Surrogate-model predictions

estimated r2SCAN+rVV10 run on cubic iron(II,III) oxide (111) with a cubic yttrium hexaboride (111) overlayer finished: W_sep = 2.73 J/m²
estimated r2SCAN+rVV10 run on tetragonal Nb3Si(100) with a hexagonal terbium(10-10) overlayer finished: W_sep = 3.21 J/m²
estimated r2SCAN+rVV10 run on chalcopyrite magnesium germanium arsenide (110) with a tetragonal Hf2Ge(101) overlayer (remark: this method failed a lab check: work of separation) finished: W_sep = 1.85 J/m²
estimated r2SCAN+rVV10 run on P-6m2 TaN(10-10) on P63/mmc Zr3Al3C5(0001) finished: W_sep = 3.07 J/m²
estimated r2SCAN+rVV10 run on cubic lithium bromide (100) with a hexagonal tungsten diselenide (0001) overlayer finished: W_sep = 0.27 J/m²
estimated r2SCAN+rVV10 run on C2/m CuAl(10-1) on I4/mmm TiH2(101) finished: W_sep = 1.87 J/m²
estimated r2SCAN+rVV10 run on wurtzite-stannite copper zinc silicon sulfide (010) with an indium monoselenide (0001) (P63/mmc) overlayer finished: W_sep = 0.26 J/m²
estimated r2SCAN+rVV10 run on Fm-3m Fe3Si(100) on Pm-3m NiAl(110) finished: W_sep = 3.47 J/m²
estimated r2SCAN+rVV10 run on cadmium(0001)–nickel monosilicide (111) interface (remark: this method has passed no lab check, and failed one on pairs that react) finished: W_sep = 1.6 J/m²
estimated r2SCAN+rVV10 run on trigonal silicon ditelluride (0001) with a bcc niobium(100) overlayer finished: W_sep = 3.31 J/m²
estimated r2SCAN+rVV10 run on Pm-3m TaIr3(100) on P63/mmc Mo2GaC(0001) finished: W_sep = 6.43 J/m²
estimated r2SCAN+rVV10 run on bcc molybdenum(110) with a tetragonal MnIr(101) overlayer finished: W_sep = 4.74 J/m²
estimated r2SCAN+rVV10 run on orthorhombic Ag3Sn(100) with a tetragonal Y2BiO2(001) overlayer finished: W_sep = 2.1 J/m²
estimated r2SCAN+rVV10 run on trigonal zirconium ditelluride (0001) with a tantalum nitride (10-10) (P-62m) overlayer finished: W_sep = 1.47 J/m²
estimated r2SCAN+rVV10 run on I4/mmm TiH2(101) on Pm-3m ErMg(111) finished: W_sep = 2.13 J/m²
estimated r2SCAN+rVV10 run on cubic zinc aluminate (110) with a cubic lithium selenide (110) overlayer finished: W_sep = 1.38 J/m²